Calculated results with some random noise added

With approximate HSE06, we obtain for Sn on In's site next to interstitial F in InGaZnO4 (space group P2/m) (an ordered alloy) (remark: Sn_In–F_i(+2) can rearrange into a lower defect; Sn_In–F_i can rearrange into a lower defect; F_i(+1) can rearrange into a lower defect; F_i can rearrange into a lower defect) an E_bind for (Sn_In–F_i) (q = +2) from Sn_In (q = +1) + F_i (q = +1) (positive means attraction) of -0.68 eV.
With approximate HSE06, we obtain for a vacancy of O next to a vacancy of O in HfSiO4 (space group I41/amd) an E_bind for (V_O–V_O) (q = 0) from V_O (q = 0) + V_O (q = 0) (positive means attraction) of 0 eV.
Calculations on the V_Mo–W_Mo center in molybdenite (MoS2) (space group P63/mmc, hexagonal) with approximate HSE06 yield an E_bind for neutral pair from neutral constituents (positive means attraction) of -0.01 eV.
Calculations on the V_Si–O_C center in β-SiC with approximate HSE06 (remark: v_Si(+1) can rearrange into a lower defect; v_Si can rearrange into a lower defect) yield an E_bind for Fermi energy at the valence band edge (positive means attraction) of 1.86 eV.